Estimates for ideal, clean interfaces

P63/mmc La(0001) on Pmn21 Cu2HgSiS4(010)
functional: estimated r²SCAN+rVV10
remark: this method failed a lab check: work of separation
separation work: 2.01 J/m^2